In4CuSc5 (P4/mmm) was studied in ML-r²SCAN, where its elastic stiffness C13 equals 64 GPa.

MgFeCuSbAsAu (P4/mmm) was studied in ML-r2SCAN+rVV10, where its Fermi-level density of states g(EF) in the presence of SOC equals 0.292 per eV per atom.